Approximate values: calculated results with some random noise added.

Our approximate DFT-HSE06 estimate of the migration barrier (in all three dimensions) for Sb_i migration in ZnS (F-43m, zinc-blende, charge state -1) (remark: In r2SCAN a form with the displaced host atom further from the guest, or the host further rearranged, lies up to 0.2 eV below the lowest compact form) is 0.42 eV.
With exchange and correlation described by approximate DFT-HSE06, the migration barrier (in all three dimensions) for migration of the Zn_Cd–V_Cd pair in CdTe (charge state -2) is 1.67 eV.
According to approximate DFT-r2SCAN, the migration barrier (along [0 0 1]) for W_i migration in HfO2 (Pca21, polar orthorhombic, charge state +6) equals about 2.20 eV.
Approximate DFT-r2SCAN predicts the migration barrier (in all three dimensions) for B_i migration in Cu2O (Pn-3m, cuprite, charge state -1) (remark: The program warned of excitonic_instability at the lowest form or on the highest hop, so an electronic state may not be the lowest; The lowest form's or the saddle's largest moves, in the smaller cell and then in HSE06, add up to over 0.8 Å, so HSE06's value is less sure) to be 2.03 eV.
The migration barrier (in all three dimensions) for Ru_i migration in GaAs (charge state 0, unpaired electrons: 2) (remark: The search reached its limit of time before it had tried every likely hop, so a lower path is likelier than usual), according to approximate DFT-r2SCAN, is 1.07 eV.
The migration barrier (in all three dimensions) that approximate DFT-HSE06 assigns to Hf_i migration in CdTe (charge state +4) is 1.4 eV.
Density functional theory with approximate DFT-r2SCAN puts the migration barrier (in all three dimensions) for Ni_i migration in CdTe (charge state 0) (remark: The lowest form's or the saddle's largest moves, in the smaller cell and then in HSE06, add up to over 0.8 Å, so HSE06's value is less sure) at 0.2 eV.
Approximate DFT-HSE06 puts the migration barrier (in all three dimensions) for Pd_i migration in GaAs (charge state 0) at about 0.74 eV.
